Estimated by a model fitted to DFT

{"formula": "monoclinic hafnia", "sg": "P2_1/c", "case": "La–Br complex (La_Hf–Br_O)", "xc": "surrogate HSE06", "binding energy (positive if they attract) (Br_O(+3) + La_Hf(+1) → Br_O–La_Hf(+4)) [eV]": 0.82}